Calculated results with some random noise added

* zinc-blende GaAs, nearest-neighbour configuration of an empty As lattice site and Sn occupying one Ga site: approximate HSE06 (remark: Sn_Ga–v_As can rearrange into a lower defect; v_As can rearrange into a lower defect) fixed-charge binding energy (q = 0) 1.09 eV
* monoclinic HfO2 [P21/c], complex of fluorine substituting for oxygen and a Sc_Hf substitution: approximate HSE06 neutral binding energy 5.66 eV
* zinc-blende CdTe, arsenic atom occupying a tellurium site next to arsenic in place of one tellurium atom: approximate HSE06 (remark: a lower state of As_Te–As_Te(+1) may be missing; the host may rearrange around As_Te(+1)) energy gain upon As_Te(0) + As_Te(+1) → As_Te–As_Te(+1) 0.83 eV
* β-Ga2O3, Be_Ga-Li_Ga pair: approximate HSE06 complex binding energy for total charge -2 -0.03 eV